Estimates, from a fitted model

Property summary for CoIrSb [F-43m, No. 216]: ML-estimated transverse sound velocity, 2.32 km/s.